## thallium in gold at 800 K
ML-DFT (r2SCAN) results
Gibbs free energy of grain boundary segregation: -0.37 eV

## indium in platinum at 800 K
ML-DFT (r2SCAN) results
Gibbs free energy of grain boundary segregation: -0.16 eV

## Au in Al at 650 K
ML-DFT (r2SCAN) results
Gibbs free energy of grain boundary segregation: -0.44 eV

## antimony in palladium at 650 K
ML-DFT (r2SCAN) results
Gibbs free energy of grain boundary segregation: -0.36 eV

## tin in tungsten at 400 K
ML-DFT (r2SCAN) results
Gibbs free energy of grain boundary segregation: -1.54 eV

## oxygen in platinum at 450 K
ML-DFT (r2SCAN) results
Gibbs free energy of grain boundary segregation: -0.57 eV

## O in Cu at 700 K
ML-DFT (r2SCAN) results
Gibbs free energy of grain boundary segregation: -0.82 eV

## hydrogen in copper at 750 K
ML-DFT (r2SCAN) results
Gibbs free energy of grain boundary segregation: -0.20 eV